Estimates, from a fitted model

# ML-estimated volume per atom [Å³/atom]
Ce6Cr2In2Se12S3: 24.5
Zn8Br3O10: 15.37
GeCuP: 17.94
SrSb2S4: 25.7
CeTeF: 23.5
La2SBr4: 29.5
Sr6Hf3Ge4O16: 14.64
F6Ge3NOS2Sb [P-1]: 17.37